We used a machine-learned model to estimate what the named method would give for every value below; these are not calculations or measurements. Some random noise has been added.

Method: estimated HSE06 hybrid DFT; property: E_bind (positive means attraction) for neutral defects; structure: the Sn_N–Fe_Si center in sinoite (disilicon dinitride oxide); value: 3.9 eV.
This section concerns B on Si's site next to interstitial Al in zinc-blende SiGe (F-43m, an ordered alloy), whose binding energy E_b (neutral pair from neutral constituents, energy released on pairing) in estimated HSE06 hybrid DFT is 1.3 eV.
The short answer is that the estimated HSE06 hybrid DFT overall binding energy for a vacant site bordered by one In and two Zn in substitutional positions in α-Ge (remark: all defects neutral) is 3.2 eV.
Within estimated r2SCAN meta-GGA, the relaxed interfacial work of separation for the Al(111)-on-N-terminated Ti3AlN(001) interface carrying N at an areal density of 13.7 nm^-2 (remark: not checked against measurements) comes to 2.0 J/m^2.
The estimated r2SCAN meta-GGA interfacial segregation energy for substitutional P at the V3Si/Si(110) interface (remark: an idealized interface) is about -0.86 eV.
For reference, the estimated r2SCAN meta-GGA segregation energy (best interface site versus semiconductor bulk, negative values favour pile-up) for Bi on the Si sublattice in the interfacial region of PtGe2/Si(100) (remark: an idealized interface) is -1.1 eV.
Here the energy of segregation (dopant at the optimal interface site minus dopant in the semiconductor) for the Pt3In/Si(110) interface with a single Nb interstitial (remark: an idealized interface) is given by estimated r2SCAN meta-GGA as -2.16 eV.
In the estimated HSE06 hybrid DFT description of the Sb-Mo pair (Sb_In–Mo_i) in ZB InP, the pair binding energy (energy released on pairing) for neutral defects is 1.2 eV.
Note that the estimated r2SCAN meta-GGA relaxed work of adhesion for a layer of Ni(001) on a substrate of N-terminated ε-TaN-type TaN(11-21) with an amount of Cl equivalent to 0.76 ML sandwiched between them (remark: not checked against measurements) is 1.9 J/m^2.
The pair binding energy for neutral pair from neutral constituents (energy cost of separating the pair) obtained with estimated HSE06 hybrid DFT for an O$_{\mathrm{i}}$-Li$_{\mathrm{Si}}$ pair in zinc-blende Si$_{0.5}$Ge$_{0.5}$ (an ordered alloy) is 1.4 eV.
Using estimated HSE06 hybrid DFT, we find that the binding energy E_b for neutral defects (> 0 is attractive) for a S–Al defect pair (S_i–Al_i) in CuAu-I ordered InGaAs2 (P-4m2, atomically ordered alloy) is 0.94 eV.
